Estimated by a model fitted to DFT

[ML-estimated r2SCAN+rVV10] R-3m LiPb(11-20) on Pnma PtGe(001): separation work = 1.45 J/m^2
[ML-estimated r2SCAN+rVV10] MoB(001)/PdSb₂(100) junction: separation work = 1.73 J/m^2
[ML-estimated r2SCAN+rVV10] AuSn(101̄0)/TbTe(100) junction: separation work = 1.09 J/m^2
[ML-estimated r2SCAN+rVV10] Ta(110)/KBr(100) junction (remark: this method failed a lab check: work of separation): separation work = 0.42 J/m^2
[ML-estimated r2SCAN+rVV10] CuSe₂(010)/Ba₃SnO(100) junction: separation work = 2.07 J/m^2
[ML-estimated r2SCAN+rVV10] Re(101̄1)/Sr₃V₂O₈(0001) junction (remark: this method failed a lab check: work of separation): separation work = 1.35 J/m^2
[ML-estimated r2SCAN+rVV10] Co₂MnAl(100)/ZnIn₂Se₄(100) junction (remark: this method failed a lab check: work of separation): separation work = 1.89 J/m^2
[ML-estimated r2SCAN+rVV10] NiGe(001)/monoclinic BiVO₄(010) junction (remark: this method failed a lab check: work of separation): separation work = 0.97 J/m^2